# Learned estimates of DFT results for materials that may not exist

formula; space group; functional; estimated band gap [eV]
lithium copper neptunium sulfide (LiCuNpS3); R3c, No. 161; ML-GW (G0W0@HSE06); 1.92